ML estimates for known or invented materials (not first-principles results):

When Ca2TaO3N (space group Immm) is calculated with ML-r2SCAN, the hole effective mass is 0.45 m₀. We ran ML-r2SCAN on ZnRbCsS₂ (space group I-4m2, no. 119) and found that its hole effective mass is 1.78 m₀. When Ca₃Si₄ (space group P6₃/m, no. 176) is calculated with ML-r2SCAN, the hole effective mass is 1.12 m₀. When ZnCaAsF (space group P4/nmm, no. 129) is calculated with ML-r2SCAN, the hole effective mass is 0.50 m₀. We ran ML-r2SCAN on Al₂Sc₂Mg₃N₆ (space group P3₁, no. 144) and found that its hole effective mass is 1.54 m₀. We ran ML-r2SCAN on NiYClO₆ (space group P312, no. 149) and found that its hole effective mass is 7.7 m₀. When AgCuRb₂H₆ (space group I4/mmm, no. 139) is calculated with ML-r2SCAN, the hole effective mass is 0.48 m₀. When Ta₂Ba₂O₇ (space group Cmcm, no. 63) is calculated with ML-r2SCAN, the hole effective mass is 3.00 m₀. When Bi2ZnMnO6 (space group P4mm) is calculated with ML-r2SCAN+U, the hole effective mass is 1.49 m₀. We ran ML-r2SCAN on FrCs₂F₃ (space group I4/mmm, no. 139) and found that its hole effective mass is 1.84 m₀. When K₂SiO₆H₆ (space group R-3, no. 148) is calculated with ML-r2SCAN, the hole effective mass is 9.8 m₀. We ran ML-r2SCAN+rVV10 on RbCsGe₂Cl₆ (space group P1, no. 1) and found that its hole effective mass is 0.50 m₀. When KPN₂ (space group P4₂/m, no. 84) is calculated with ML-r2SCAN, the hole effective mass is 1.66 m₀. When SrCa(CO3)2 (space group C2/c) is calculated with ML-r2SCAN, the hole effective mass is 3.2 m₀. We ran ML-r2SCAN on Cd2Zr3O8 (space group C2/m) and found that its hole effective mass is 2.52 m₀. We ran ML-r2SCAN on Pd₃Ca₄Cl₂F₂₆ (space group Cm, no. 8) and found that its hole effective mass is 24.3 m₀. When Sr2TiO4 (space group P21/m) is calculated with ML-r2SCAN, the hole effective mass is 3.9 m₀. When Ti₄Bi₄O₁₃Se (space group I-4, no. 82) is calculated with ML-r2SCAN+rVV10, the hole effective mass is 4.2 m₀. When NiN₂H₆Br₂ (space group C2/m, no. 12) is calculated with ML-r2SCAN+U+rVV10, the hole effective mass is 2.25 m₀. When GaRbS₂ (space group C2/c, no. 15) is calculated with ML-r2SCAN+rVV10, the hole effective mass is 2.11 m₀. We ran ML-r2SCAN on Rb₃TeO₃F₃ (space group P6₃22, no. 182) and found that its hole effective mass is 22.9 m₀. We ran ML-r2SCAN on TiRb₂SrF₈ (space group P2/m, no. 10) and found that its hole effective mass is 16.4 m₀. When C14H14IN3O3Tc (space group P-1) is calculated with ML-r2SCAN+rVV10, the hole effective mass is 16.9 m₀. We ran ML-r2SCAN on PdHg₂F₈ (space group C2/m, no. 12) and found that its hole effective mass is 3.5 m₀.